# Estimates from a network trained on simulations for known or invented materials

At the ML-r²SCAN level, C10H9N3O2 in P-1 shows a r²SCAN bandgap excluding SOC of 2.30 eV.